At the ML-DD-r²SCANH with spin-orbit coupling level, SiSe3 in P2_1/m shows a predicted band gap of 1.6 eV.
According to ML-hybrid DFT (HSE06), Pt4Ir3GaCr3Tb2 in P3m1 (remark: 4f levels left out) has a predicted band gap of 0.0 eV.
According to ML-DFT (r2SCAN), the (100) surface plane of TlPd2Ga2 in P4/mbm has a DFT-r2SCAN adsorption energy of atomic hydrogen of 0.0 eV.
According to an ML model of the study of adsorption in HSE06+D4 (starting from r²SCAN's structures), the (115) surface plane of Al4PdNi15 in P4/mmm has a ΔE_ads(CO) at the HSE06-D4 level of -2.2 eV.
At the ML-DFT (r2SCAN) level, Pd2RhBa8 in C2/m shows a formation enthalpy of -0.3 eV per atom.
According to ML-r²SCAN+rVV10 with HSE06 band edges, FeSe2(001) with a t-ZrO2(100) overlayer has a hole barrier from ZrO2 into FeSe2 of -2.8 eV.
At the ML-r²SCAN, quasi-harmonic to first order level, Ru3Ti2Sc in Cmmm shows a r2SCAN-calculated average linear thermal expansivity at T = 300 K of 7 ×10⁻⁶ K⁻¹.
According to ML-DFT (r2SCAN), potassium gallium sulfate (KGa(SO4)2) in C2/m has an electron band mass of 0.6 mₑ.
According to ML-r²SCAN+rVV10, the Sn(100)/TiAl-terminated antiperovskite-type Ti3AlN(111) interface (remark: this method failed a lab check) has an interface separation energy of 2.8 J m⁻².
At the ML-DFT (r2SCAN) level, Al3Rh4Pt in P-6m2 shows a compression modulus of 215 GPa.
According to ML-r²SCAN+rVV10, Lu4BPb3O16 in R32 has a predicted band gap of 0.0 eV.
At the ML-DFT (r2SCAN) level, the (211) surface of Ta4VRu5 in P4/mmm shows a work function φ of 4.1 eV.
According to ML-DFT (r2SCAN), Zn3SeS2 in Imm2 has a compression modulus of 73 GPa.
According to ML-DFT (r2SCAN), CuCoBa2N in P4/mmm has an intrinsic resistivity at 300 K of 29 μΩ-cm.
According to ML-DFT (r2SCAN), the neutral zirconium vacancy in AuNiZr in I4mm (Zr-rich) has a defect formation enthalpy ΔHf of 3.6 eV.
At the ML-HSE06 on a learned potential's paths level, tin vacancy hopping in Ti3Sn2O8 in C2/m (ion charge: 2, path: the easiest) shows a migration energy barrier of 0.9 eV.
At the ML-DFT (r2SCAN) level, CdAuZr in Pnma shows a compression modulus of 115 GPa.
According to ML-r²SCAN+rVV10 with HSE06 band edges, P21/c La2SiO5(100) on I4/mmm SrO2(001) has a hole barrier from La2SiO5 into SrO2 of -0.5 eV.
At the ML-DFT (r2SCAN) level, the gold–tin anti-site defect pair in Sn2Au2Sr in P4/nmm (charge: 0) shows a ΔE for site exchange of a nearby atom pair of 0.7 eV.
According to an ML model of a dielectric-dependent hybrid + SOC, the KTa0.25Nb0.75O3/YIn0.5Lu0.5O3 interface on a (001) LaScO3 substrate (remark: this method failed a lab check) has a hole barrier from KTa0.25Nb0.75O3 into YIn0.5Lu0.5O3 of 0.0 eV.
According to ML-DFT (r2SCAN), the (001) surface plane of Ag3NdAs in P4/nmm has a surface energy of 0.8 J m⁻².
According to ML-DFT (r2SCAN), In15Co2S25 in P-6c2 has a compression modulus of 57 GPa.
According to ML-r²SCAN+rVV10 with HSE06 band edges, LaSn3(100) on CaCN2(01-12) (remark: this method failed a lab check) has a Schottky barrier Φn of 1.8 eV.
According to ML-DFT (r2SCAN), CoRhBr5 in R3m has a shear modulus of 9 GPa.